# Learned estimates of DFT results (not simulated directly)

When the interface of SrZr0.5Hf0.5O3 with KNbO3, coherently strained to (001)-oriented KTaO3 is calculated with an ML model of a dielectric-dependent hybrid + SOC (remark: this method failed a lab check), the valence band offset (first layer relative to the second layer) is -0.43 eV.
When the Rh(111)/1L ZrS3 contact is calculated with ML-r2SCAN+rVV10, the unrelaxed work of separation W_sep is 2.56 J/m^2.
When monoclinic CdFe2O7Tl2 (space group P2_1/c) is calculated with ML-r2SCAN meta-GGA (remark: without LO-TO splitting), the highest optical phonon frequency at Γ is 654 cm-1.
We ran ML-r2SCAN+D4 on a rhombohedral PtSe2(0001) slab (space group R-3m) and found that its ionization potential (IP) is 5.47 eV.
We ran ML-r2SCAN meta-GGA on KSi2P3 (space group C2/c) and found that its high-frequency relative permittivity is 7.59.
We ran ML-r2SCAN meta-GGA on (NH4)3Ga2(VO4)3 (space group I212121) and found that its hole effective mass is 11.7 m_e.
When the interface of SrHf0.5Ge0.5O3 with CaTiO3, coherently strained to (001)-oriented CaHfO3 is calculated with an ML model of a dielectric-dependent hybrid + SOC (remark: this method failed a lab check), the valence band offset (first layer relative to the second layer) is -0.59 eV.
We ran ML-r2SCAN meta-GGA on ErCuW2O8 (space group P1) and found that its formation energy from the elements is -2.48 eV/atom.
When tetragonal Al2Hg2K4O8Sr (space group P-42m) is calculated with ML-HSE06 hybrid DFT, the high-frequency relative permittivity is 3.13.
When amorphous Si15Ga7Te78 is calculated with ML-HSE06 hybrid DFT (remark: a learned potential made the glass), the estimated band gap excluding tail states is 1.42 eV.
We ran ML-r2SCAN meta-GGA on the (310) surface of CuZn3O3 (space group Cmc21) and found that its surface energy is 0.86 J/m^2.
When tetragonal Se4SrY2 (space group I-42d) is calculated with ML-r2SCAN meta-GGA, the estimated energy gap is 2.31 eV.